Neural-network predictions (not calculations):

Compound; Space group; System; Theory; Remark; Result
hexagonal Ca3Tl3PSF16; P6_3/mmc, #194; -; ML-r²SCAN+rVV10; -; hole effective mass 5.5 mₑ
rhombohedral Si5O(AsO4)6; R-3, #148; neutral O monovacancy, O-rich limit; ML-LDA; -; energy of formation 2.06 eV
(100) orthorhombic Pd3Ge surface; Pmmn, #59; -; ML-r2SCAN; -; vacuum work function 4.84 eV
monoclinic Ba2ZrIn2RhO10; P2_1/c, #14; -; ML-r2SCAN; -; hole effective mass 5.9 mₑ
triclinic Sn4GeTe3Se4S4; P-1, #2; -; ML-DD-r²SCANH with spin-orbit coupling; -; estimated Eg 1.04 eV
tetragonal Zn5S4Se; I-4, #82; temperature: 300; ML-r2SCAN; -; isotopically pure average lattice thermal conductivity at 300 K (r2SCAN, BTE) 23.2 W/(m K)
orthorhombic HfTa5O6; Cmcm, #63; -; ML-r2SCAN; -; Drude plasma frequency 3.13 eV
hexagonal Y3NiAlO7; P6_3, #173; -; ML-r²SCAN+U; -; estimated Eg 3.69 eV
AlGaN2(0001) covered by CuS; -; -; ML-r2SCAN; -; interfacial energy 1.33 J/m2
Na4Ba3P4; Immm; -; ML-r²SCAN+rVV10; -; isotopically pure average lattice thermal conductivity at 300 K (r2SCAN, BTE) 1.55 W/(m K)
amorphous HfO2-Al2O3-B2O3 (molar ratio 68.4:25:6.6); -; -; ML-r²SCAN+rVV10; a learned potential made the glass; Young's modulus 146 GPa
Pt3Ag on a-HfO2; -; -; ML-r2SCAN; a learned potential made the glass; rigid work of separation 1.28 J/m2
cubic antiperovskite Ba3BiN; -; Bi antisite on the N site; ML-DD-RSH-CAM; further charges may be stable; E(1+/0) - E_VBM 0.22 eV
In0.125Al0.875As0.5Sb0.5/GaAs0.375Sb0.625 on GaSb(001); -; -; ML-HSE06 with spin–orbit coupling; this method failed a lab check; VBM of the first layer relative to the second layer -0.51 eV
cubic Al; Im-3m, #229; Y at infinite dilution; ML-r2SCAN; -; enthalpy of dissolution of the solute from its elemental form -0.67 eV
CuAu(101)–tungsten carbide-type MoC(10−11) interface; -; -; ML-r²SCAN+rVV10; this method failed a lab check; interfacial work of separation 2.92 J/m2